Rough figures, taken from calculations and perturbed at random

We ran approximate HSE06 on the C–P complex (C_i–P_C) in 4H-silicon carbide (P6_3mc) and found that its binding energy (P_C^+1 + C_i^0 → (P_C-C_i)^+1, isolated defects minus complex) is 0.37 eV.